Estimates for ideal, clean interfaces

beryllium sulfide (110) [F$\bar{4}$3m]/Sr$_3$SiO (001) [Pnma]; ML-estimated r²SCAN+rVV10; interface separation energy: 0.7 J m⁻²
scandium monogermanide (001) [Cmcm]/TiAlN$_2$ (110) [P4/mmm] [rock salt (100)]; ML-estimated r²SCAN+rVV10; interface separation energy: 1.23 J m⁻²
silver (100) [Fm$\bar{3}$m]/YCu$_5$ (0001) [P6/mmm]; ML-estimated r²SCAN+rVV10; interface separation energy: 2.51 J m⁻²
Cu$_{15}$Si$_4$ (100) [I$\bar{4}$3d]/Ta$_4$N$_5$ (001) [I4/m]; ML-estimated r²SCAN+rVV10; interface separation energy: 2.01 J m⁻²
niobium nitride (100) [Fm$\bar{3}$m]/gadolinium niobate (110) [C2/c]; ML-estimated r²SCAN+rVV10 (remark: this method failed a lab check: work of separation); interface separation energy: 1.42 J m⁻²
PtSn$_2$ (111) [Fm$\bar{3}$m]/bismuth oxytelluride (101) [I4/mmm]; ML-estimated r²SCAN+rVV10 (remark: this method failed a lab check: work of separation); interface separation energy: 0.51 J m⁻²
P63/mmc La(0001) on P42/mnm TaO2(101); ML-estimated r²SCAN+rVV10; interface separation energy: 2.13 J m⁻²
C-terminated ditungsten carbide (110) covered by zirconium (0001); ML-estimated r²SCAN+rVV10 (remark: this method has passed no lab check, and failed one on pairs that react); work of interfacial separation per unit area: 4.95 J m⁻²
zinc selenide (110) [F$\bar{4}$3m]/zinc indium selenide (100) [I$\bar{4}$]; ML-estimated r²SCAN+rVV10; interface separation energy: 0.31 J m⁻²
platinum ditelluride (0001) [P$\bar{3}$m1]/vanadium (100) [Im$\bar{3}$m]; ML-estimated r²SCAN+rVV10; interface separation energy: 2.18 J m⁻²
AuSn (0001) [P6$_3$/mmc]/Hf$_3$Al$_3$C$_5$ (0001) [P6$_3$/mmc]; ML-estimated r²SCAN+rVV10; interface separation energy: 2.45 J m⁻²
Im-3m Ta(110) on Pnnm FeP2(010); ML-estimated r²SCAN+rVV10 (remark: this method failed a lab check: work of separation); interface separation energy: 4.21 J m⁻²
Fd-3m YRh2(100) on P63/mcm Nb5N6(10-10); ML-estimated r²SCAN+rVV10; interface separation energy: 3.86 J m⁻²
NdPt$_2$ (110) [Fd$\bar{3}$m]/calcium titanate (001) [Pnma]; ML-estimated r²SCAN+rVV10 (remark: this method failed a lab check: work of separation); interface separation energy: 1.78 J m⁻²
rhenium (10$\bar{1}$0) [P6$_3$/mmc]/barium titanate (010) [Amm2]; ML-estimated r²SCAN+rVV10 (remark: this method failed a lab check: work of separation); interface separation energy: 1.52 J m⁻²
Pm-3m BaSnO3(100) on Pm-3m CsPbBr3(110); ML-estimated r²SCAN+rVV10; interface separation energy: 0.46 J m⁻²
Ca(111) on NaF(110) (rock salt structure); ML-estimated r²SCAN+rVV10 (remark: this method failed a lab check: a work of adhesion's change between two substrates); work of interfacial separation per unit area: 0.73 J m⁻²
distrontium germanide (100) [Pnma]/barium telluride (100) [Fm$\bar{3}$m]; ML-estimated r²SCAN+rVV10; interface separation energy: 0.72 J m⁻²
R-3m YOF(0001) on R-3m Th3N4(0001); ML-estimated r²SCAN+rVV10; interface separation energy: 1.34 J m⁻²
Im-3m Na(100) on F-43m AlP(110); ML-estimated r²SCAN+rVV10 (remark: this method failed a lab check: work of separation); interface separation energy: 0.75 J m⁻²
strontium zinc oxide (001) [Pnma]/Ag$_5$SbS$_4$ (010) [Cmc2$_1$]; ML-estimated r²SCAN+rVV10; interface separation energy: 1.02 J m⁻²
LaRh$_2$ (111) [Fd$\bar{3}$m]/Cu$_3$Sn (100) [Pmmn]; ML-estimated r²SCAN+rVV10; interface separation energy: 2.61 J m⁻²
titanium silicon carbide (0001) [P6$_3$/mmc]/Cu$_3$Au (111) [Pm$\bar{3}$m]; ML-estimated r²SCAN+rVV10; interface separation energy: 4.09 J m⁻²
Ti$_2$GaN (0001) [P6$_3$/mmc]/zinc aluminate (110) [Fd$\bar{3}$m]; ML-estimated r²SCAN+rVV10 (remark: this method failed a lab check: work of separation); interface separation energy: 2.66 J m⁻²
V$_6$Si$_5$ (010) [Ibam]/Li$_2$PdO$_2$ (011) [Immm]; ML-estimated r²SCAN+rVV10 (remark: this method failed a lab check: work of separation); interface separation energy: 1.41 J m⁻²
Pd$_3$Sn (111) [Pm$\bar{3}$m]/titanium aluminum carbide 312 (0001) [P6$_3$/mmc]; ML-estimated r²SCAN+rVV10; interface separation energy: 4.22 J m⁻²
niobium-tin (100) [Pm$\bar{3}$n]/AlGaAs$_2$ (100) [P$\bar{4}$m2] [zincblende (110)]; ML-estimated r²SCAN+rVV10 (remark: this method failed a lab check: work of separation); interface separation energy: 2.23 J m⁻²
BaAg$_2$ (011) [Imma]/boron nitride (0001) [P6$_3$/mmc]; ML-estimated r²SCAN+rVV10 (remark: this method failed a lab check: work of separation); interface separation energy: 0.42 J m⁻²
tantalum diboride (10$\bar{1}$1) [P6/mmm]/tin disulfide (0001) [P$\bar{3}$m1]; ML-estimated r²SCAN+rVV10 (remark: this method failed a lab check: work of separation); interface separation energy: 0.75 J m⁻²
scandium arsenide (100) [Fm$\bar{3}$m]/Pd$_4$Se (001) [P$\bar{4}$2$_1$c]; ML-estimated r²SCAN+rVV10; interface separation energy: 2.47 J m⁻²
yttrium dihydride (111) [Fm$\bar{3}$m]/scandium monosilicide (111) [Cmcm]; ML-estimated r²SCAN+rVV10; interface separation energy: 1.7 J m⁻²
dimolybdenum carbide (010) [Pbcn]/ScAlN$_2$ (010) [Pmc2$_1$] [wurtzite (10-10)]; ML-estimated r²SCAN+rVV10 (remark: this method failed a lab check: work of separation); interface separation energy: 2.82 J m⁻²